Output of a DFT surrogate for materials that may not exist (not simulated directly).

Within ML-DFT (r2SCAN), the Al_Si + Si_Al antisite pair in Ba3Al6Si2O16 in C2, no. 5 (charge: 0) is found to have a swap energy ΔE_swap for two nearby atoms of 1.06 eV. The F_P + P_F antisite pair in CsBa6Ac2P3F10 in P-1, no. 2 (charge: 0) was studied in ML-DFT (r2SCAN), where its swap energy ΔE_swap for two nearby atoms equals 2.04 eV. K and Al on each other's sites in KAlGe3O8 in Cm (charge: 0) was studied in ML-DFT (r2SCAN), where its swap energy ΔE_swap for two nearby atoms equals 5.77 eV. The Ti_Fe + Fe_Ti antisite pair in Ti3Fe intermetallic in Pm-3n, no. 223 (charge: 0) was studied in ML-DFT (r2SCAN), where its swap energy ΔE_swap for two nearby atoms equals 0.88 eV. The Au_Fr + Fr_Au antisite pair in francium gold chloride Fr2AuCl in P4/mmm, no. 123 (charge: 0) was studied in ML-r²SCAN+rVV10, where its swap energy ΔE_swap for two nearby atoms equals 2.36 eV. The As_Nb + Nb_As antisite pair in Nb4CAs2 in Pbam, no. 55 (charge: 0) was studied in ML-DFT (r2SCAN), where its swap energy ΔE_swap for two nearby atoms equals 5.51 eV. Cr and Mn on each other's sites in Cr3Mn3C in Fd-3m (charge: 0) was studied in ML-DFT (r2SCAN), where its swap energy ΔE_swap for two nearby atoms equals 0.27 eV. The Y_N + N_Y antisite pair in yttrium nitride Y5N4 in I4/m, no. 87 (charge: 0) was studied in ML-DFT (r2SCAN), where its swap energy ΔE_swap for two nearby atoms equals 9.07 eV. Within ML-DFT (r2SCAN), the Ir_Sc + Sc_Ir antisite pair in scandium iridium selenide Sc3Ir3Se11 in Pn-3, no. 201 (charge: 0) is found to have a swap energy ΔE_swap for two nearby atoms of 1.47 eV. Within ML-DFT (r2SCAN), the Pt_Zn + Zn_Pt antisite pair in ordered Ba0.5Sr0.5Zn8Pt4 in F-43m, no. 216 (charge: 0) is found to have a swap energy ΔE_swap for two nearby atoms of 0.66 eV. Within ML-DFT (r2SCAN), Zn and Rh on each other's sites in RhZn3 in P63/mmc (charge: 0) is found to have a swap energy ΔE_swap for two nearby atoms of 0.67 eV. Within ML-DFT (r2SCAN), the Sb_Ca + Ca_Sb antisite pair in CaSb2S4 in Pnma, no. 62 (charge: 0) is found to have a swap energy ΔE_swap for two nearby atoms of 0.68 eV. The N_H + H_N antisite pair in NH4I3 in Pnma, no. 62 (charge: 0) was studied in ML-DFT (r2SCAN), where its swap energy ΔE_swap for two nearby atoms equals 2.17 eV. The As_Ga + Ga_As antisite pair in Ga2AsN in I-42d, no. 122 (charge: 0) was studied in ML-DFT (r2SCAN), where its swap energy ΔE_swap for two nearby atoms equals 3.59 eV. Bi and Sc on each other's sites in Sc8FeBi2 in Immm (charge: 0) was studied in ML-DFT (r2SCAN), where its swap energy ΔE_swap for two nearby atoms equals 2.17 eV. Within ML-DFT (r2SCAN), the Ba_Pd + Pd_Ba antisite pair in barium palladium silicide BaPd5Si2 in Immm, no. 71 (charge: 0) is found to have a swap energy ΔE_swap for two nearby atoms of 3.91 eV.